Surrogate-model predictions

compound & functional & work of separation [J/m²] \\
\hline
Fm$\bar{3}$m platinum(100)/Cmcm tantalum monoboride (111) interface & estimated r2SCAN+rVV10 & 5.68 \\